# Properties predicted by machine learning for known or invented materials (not simulated directly)

ML-r2SCAN meta-GGA run on triclinic Ag3In2AlSe3S3 (P1, no. 1) finished: enthalpy of formation = -0.6 eV per atom
ML-r2SCAN+U run on monoclinic MnCoNi2O5 (Cm, no. 8) finished: enthalpy of formation = -1.4 eV per atom